* K2NaSr9Co3 in P-43n: ML-r2SCAN interband ε2 (0.75 eV) 36
* Mn2Au6B in Fm-3m: ML-r2SCAN interband ε2 (0.75 eV) 51
* Mg14ZnSb in Amm2: ML-r2SCAN interband ε2 (0.75 eV) 126
* P$_3$Sc$_2$Y in P$\bar{3}$m1: ML-r2SCAN interband ε2 (0.75 eV) 1.9